Estimates, from a fitted model

Columns: ML-estimated polycrystalline bulk modulus [GPa]; ML-estimated enthalpy of formation [eV/atom]
BaYbSi4N7 is 177, -1.52
Ba0.3FeLa0.7O2.833 is 148, -2.75
LiBSi3O8 is 80, -2.99
Tb2CuH4Se2O12 [P21/c] is 59, -1.72
KCdZn2F7 is 68, -2.68
Ge2NBr5 is 11.3, -0.61
W0.96Zr0.04S2 is 57, -0.90
Au0.49Pd0.51Te2 is 52, -0.18